Machine-learning estimates, not calculations

{"formula": "polar orthorhombic HfO2", "case": "selenium substituting for oxygen next to zirconium replacing a hafnium atom", "xc": "ML-predicted HSE06", "binding energy (positive if they attract) (Se_O(+4) + Zr_Hf(0) → Se_O–Zr_Hf(+4)) [eV]": 0.08}